Surrogate-model predictions for materials that may not exist (not first-principles results)

- CoNi5GeTe2 [I4mm]: ML-r2SCAN meta-GGA Debye characteristic temperature 317 K